{"compound": "Al5RaSi12", "space_group": "C2/m", "method": "ML-r2SCAN", "modulus of rigidity [GPa]": 46.1}